Estimated by a model fitted to DFT

| crystal | space group | case | functional | result |
|---|---|---|---|---|
| hexagonal SiC | P6_3mc | carbon-vacancy-assisted migration of carbon-site arsenic, 4H, neutral charge state | estimated r2SCAN | migration barrier 4.15 eV |
| zinc-blende SiGe | F-43m | P on Ge's site next to interstitial Ni, an ordered alloy | surrogate HSE06 | binding energy of the complex (positive = bound) for (P_{Ge}-Ni_{i})⁰ formed from P_{Ge}⁺ + Ni_{i}⁰ + e⁻ 0.13 eV |
| α-Al2O3 | - | O_{i}–C_{i} pair | estimated HSE06 | binding energy of the complex (positive = bound) for (C_{i}-O_{i})⁴⁻ formed from C_{i}²⁻ + O_{i}²⁻ -0.1 eV |
| rutile GeO2 | - | Y_{Ge}–La_{Ge} pair | estimated HSE06 | binding energy of the complex (positive = bound) for (La_{Ge}-Y_{Ge})⁻ formed from La_{Ge}⁰ + Y_{Ge}⁻ 0.43 eV |